Neural-network predictions for known or invented materials (not calculations)

ML-r2SCAN0 run on As2CaO6 [C2/m] finished: electronic permittivity = 3.08